Estimates from a network trained on simulations for known or invented materials:

MgPd$_{2}$Si (I4/mmm, tetragonal) by ML-r2SCAN => Drude plasma frequency 6.5 eV
Ti$_{3}$Mn$_{2}$B$_{3}$MoRu (I$\bar{4}$m2, tetragonal) by ML-r2SCAN => Drude plasma frequency 2.7 eV
Sr$_{2}$AuIn$_{6}$ (P$\bar{3}$m1, trigonal) by ML-r2SCAN => Drude plasma frequency 4.8 eV
MnCrSe$_{4}$ (Pm, monoclinic) by ML-r2SCAN => Drude plasma frequency 2.1 eV
ZnW$_{6}$S$_{8}$ (R$\bar{3}$, rhombohedral) by ML-r2SCAN => Drude plasma frequency 1.7 eV
PtNb$_{2}$MoCo$_{2}$ (Fmm2, orthorhombic) by ML-r2SCAN => Drude plasma frequency 3.0 eV
Sr$_{6}$Ca$_{3}$Ir (Cmcm, orthorhombic) by ML-r2SCAN => Drude plasma frequency 2.0 eV
MoCr$_{2}$C (Cmcm, orthorhombic) by ML-r2SCAN => Drude plasma frequency 3.9 eV